In<sub>2</sub>TlRbBr<sub>6</sub> (R3) was studied in ML-r2SCAN+rVV10 shifted to the HSE06 gap, where its refractive index at 589 nm (along c) equals 2.08. Within ML-r2SCAN shifted to the HSE06 gap, Sr3Ca3Cr2N8 (P212121) is found to have a refractive index at 589 nm (along c) of 2.62. Within ML-r2SCAN+rVV10 shifted to the HSE06 gap, U<sub>2</sub>H<sub>2</sub>BrCl<sub>3</sub> (P3m1) is found to have a refractive index at 589 nm (along c) of 2.11. Within ML-r2SCAN shifted to the HSE06 gap, aluminium niobate (Cmmm) is found to have a refractive index at 589 nm (along c) of 2.34. In2SeF6 (P-3m1) was studied in ML-r2SCAN shifted to the HSE06 gap, where its refractive index at 589 nm (along c) equals 1.84. Ag<sub>5</sub>Rb<sub>5</sub>Br<sub>3</sub>Cl<sub>2</sub>F<sub>5</sub> (P1) was studied in ML-r2SCAN+rVV10 shifted to the HSE06 gap, where its refractive index at 589 nm (along c) equals 1.80. Within ML-r2SCAN shifted to the HSE06 gap, Ni<sub>2</sub>Al<sub>2</sub>ScYS<sub>8</sub> (I4<sub>1</sub>/a) is found to have a refractive index at 589 nm (along c) of 2.96. Within ML-r2SCAN shifted to the HSE06 gap, CaY4In4Si5O23 (P21/c) is found to have a refractive index at 589 nm (along c) of 1.81. GaCdYS<sub>3</sub> (Cmcm) was studied in ML-r2SCAN shifted to the HSE06 gap, where its refractive index at 589 nm (along c) equals 2.85. NaZnHf2F11 (C2/m) was studied in ML-r2SCAN shifted to the HSE06 gap, where its refractive index at 589 nm (along c) equals 1.46. YCuF6 (R-3) was studied in ML-r2SCAN shifted to the HSE06 gap, where its refractive index at 589 nm (along c) equals 1.64. Within ML-r2SCAN shifted to the HSE06 gap, RuNaKF<sub>6</sub> (P1) is found to have a refractive index at 589 nm (along c) of 1.53. Within ML-r2SCAN+U shifted to the HSE06 gap, Sr3Cr2O6 (R-3c) is found to have a refractive index at 589 nm (along c) of 2.13. Within ML-r2SCAN shifted to the HSE06 gap, TlNb<sub>2</sub>Sc<sub>6</sub>SbO<sub>16</sub> (Pnma) is found to have a refractive index at 589 nm (along c) of 2.25. Within ML-r2SCAN+U+rVV10 shifted to the HSE06 gap, MnBiFrBr<sub>6</sub> (Pmmn) is found to have a refractive index at 589 nm (along c) of 2.06. Within ML-r2SCAN shifted to the HSE06 gap, AgLi<sub>5</sub>O<sub>3</sub> (C2/c) is found to have a refractive index at 589 nm (along c) of 1.94. Within ML-r2SCAN+U shifted to the HSE06 gap, Li9Mn10O20 (P1) is found to have a refractive index at 589 nm (along c) of 2.20. Within ML-r2SCAN+rVV10 shifted to the HSE06 gap, CaNaRb2Br5 (No. 8) is found to have a refractive index at 589 nm (along c) of 1.70. NbRb<sub>3</sub>S<sub>4</sub> (Pnma) was studied in ML-r2SCAN+rVV10 shifted to the HSE06 gap, where its refractive index at 589 nm (along c) equals 2.16. Within ML-r2SCAN+rVV10 shifted to the HSE06 gap, YSrTeS<sub>5</sub> (F222) is found to have a refractive index at 589 nm (along c) of 2.93. Ag5Sm4Si4O16F (I-4) was studied in ML-r2SCAN shifted to the HSE06 gap, where its refractive index at 589 nm (along c) equals 1.90. Within ML-r2SCAN shifted to the HSE06 gap, ordered Sr<sub>0.5</sub>Ca<sub>0.5</sub>H<sub>2</sub> (P2<sub>1</sub>/m) is found to have a refractive index at 589 nm (along c) of 1.98. Cu<sub>2</sub>MgCsGeF<sub>12</sub> (Imma) was studied in ML-r2SCAN+U shifted to the HSE06 gap, where its refractive index at 589 nm (along c) equals 1.59. KTl2LaBr6 (R3) was studied in ML-r2SCAN shifted to the HSE06 gap + SOC, where its refractive index at 589 nm (along c) equals 1.87. MnBa<sub>2</sub>Se<sub>2</sub>F<sub>2</sub> (P-4m2) was studied in ML-r2SCAN shifted to the HSE06 gap, where its refractive index at 589 nm (along c) equals 2.09. Within ML-r2SCAN+U shifted to the HSE06 gap, GeWO4 (P4) is found to have a refractive index at 589 nm (along c) of 2.57. WCuCs<sub>3</sub>S<sub>5</sub> (Pnma) was studied in ML-r2SCAN+rVV10 shifted to the HSE06 gap, where its refractive index at 589 nm (along c) equals 2.30. ScAgSeS (R3m) was studied in ML-r2SCAN shifted to the HSE06 gap, where its refractive index at 589 nm (along c) equals 3.03. RbCsS (P4/nmm) was studied in ML-r2SCAN+rVV10 shifted to the HSE06 gap, where its refractive index at 589 nm (along c) equals 1.95. Within ML-r2SCAN shifted to the HSE06 gap + SOC, InRhO<sub>3</sub> (Pnma) is found to have a refractive index at 589 nm (along c) of 3.01. Within ML-r2SCAN shifted to the HSE06 gap + SOC, BiCs<sub>2</sub>Cl<sub>5</sub> (P4<sub>2</sub>/mnm) is found to have a refractive index at 589 nm (along c) of 1.96. Within ML-r2SCAN+U shifted to the HSE06 gap, CoRhF6 (P-1) is found to have a refractive index at 589 nm (along c) of 2.02.